Predictions of a model fitted to DFT for materials that may not exist.

GaP–Ga0.5625In0.4375Sb heterointerface, (001) orientation, at the in-plane lattice constant of InP | ML-HSE06 + spin-orbit coupling (remark: this method failed a lab check) | electron barrier from the first layer into the second: 0.3 eV
amorphous SiO2/HfO2 with an oxide layer of Bi, at 3.6×10¹⁴ cations/cm² | ML-r²SCAN (remark: a learned potential made the glass; this method failed a lab check; the HfO2 is largely crystalline) | threshold shift: -0.72 V
monolayer PdS2 on TiS2 | ML-r2SCAN+rVV10 | unrelaxed work of separation: 0.3 J/m²
orthorhombic Pr2Co5B2 in #63, (131) surface | ML-r²SCAN | adsorption energy of H by r2SCAN: -1.0 eV